Estimates, from a fitted model

# ML-estimated thermal conductivity [W/mK]; ML-estimated Young modulus [GPa]
MnTeSe3 1.20 47
CaInP 7.8 74
Ca2NbH4F13 1.53 41
Cs4SnBr6 0.293 14
K3AlSb2 1.12 21
Ca2LaBi2 1.73 62
Fe4Si3O12 7.2 200
K5TiAs3 (No. 14) 1.17 24